Rough figures, taken from calculations and perturbed at random

The ($\mathrm{Fe_{i}}$ + $\mathrm{Au_{Si}}$) complex in elemental silicon (Si) was studied in approximate hybrid DFT (HSE06), where its transition level above valence band (0/-1) equals 1.26 eV.
The ($\mathrm{Li_{i}}$ + $\mathrm{Sr_{Hf}}$) complex in monoclinic hafnium dioxide was studied in approximate hybrid DFT (HSE06) (remark: at or just beyond a band edge in HSE06), where its transition level above valence band (-1/-2) equals 5.79 eV.
Within approximate hybrid DFT (HSE06), the point defect $\mathrm{C_{O}}$ in m-zirconium oxide is found to have a transition level above valence band (+3/-2) of 3.04 eV.
Within approximate hybrid DFT (HSE06), the ($\mathrm{Vac_{B}}$ + $\mathrm{C_{N}}$) complex in h-boron nitride (P6$_{3}$/mmc, no. 194) (remark: C_N–v_B(-3) may not be converged; C_N–v_B can rearrange into a lower defect) is found to have a transition level above valence band (-2/-3) of 4.9 eV.
The ($\mathrm{Vac_{N}}$ + $\mathrm{Mg_{Al}}$) complex in aluminium nitride (AlN) was studied in approximate hybrid DFT (HSE06), where its transition level above valence band (+1/0) equals 1.49 eV.
The ($\mathrm{In_{Ga}}$ + $\mathrm{Be_{Ga}}$) complex in monoclinic gallia was studied in approximate hybrid DFT (HSE06), where its transition level above valence band (+1/0) equals 0.4 eV.
Within approximate hybrid DFT (HSE06), the ($\mathrm{La_{Al}}$ + $\mathrm{La_{Al}}$) complex in alpha-aluminium oxide (R$\bar{3}$c, no. 167) is found to have a transition level above valence band (+2/+1) of 0.07 eV.